Estimates, from a fitted model

Columns: ML-estimated band gap [electron-volts]; ML-estimated volume per atom [Å³]; ML-estimated electronic permittivity
Cs0.25SmTl0.75GeSe4: 1.80 28.7 7.1
Ga0.4Al1.6O3: 7.46 9.14 3.10
Cs0.8Rb0.2Br: 6.83 40.0 2.72
SrCaZnMoO6: 2.73 12.14 4.55
Gd0.89Lu0.11VSe4: 0.83 24.2 9.3
Al4Ti(SeO)4: 1.15 18.10 5.3
GaN0.81As0.19: 2.01 13.19 6.3
LiEuIr2S5: 0.72 18.39 11.0
C3N: 2.83 11.20 4.16
Li0.25Na0.75AuF6: 2.98 13.17 2.72
SrHgSn0.2Ge0.8S4: 2.88 24.7 5.5
LiMgAs0.8P0.2: 1.57 19.40 6.9
Hg2AgAlTe4: 0.70 31.3 9.7
CsZn2BCl2O3: 6.34 22.4 2.41
Rb0.3Cs1.7ZnGe3Te8 (space group P212121, No. 19): 1.14 36.2 7.1
BaInAgSe3: 1.90 27.7 6.6